Estimates for ideal, clean interfaces

ML-r2SCAN+rVV10 gives Mo2C(101) on a ScS(100) substrate a separation work of 2.85 J/m².
ML-r2SCAN+rVV10 gives HoHg(110) on a RbCl(110) substrate (remark: this method failed a lab check: work of separation) a separation work of 0.62 J/m².
ML-r2SCAN+rVV10 predicts that the Ca(111)/Ti-terminated Ti2SC(0001) (211 MAX type) interface (remark: this method has passed no lab check, and failed one on pairs that react) has an ideal work of separation (W_sep) of 2.06 J/m².
ML-r2SCAN+rVV10 gives BeSiN2(100) on a Ba3P2O8(0001) substrate a separation work of 1.54 J/m².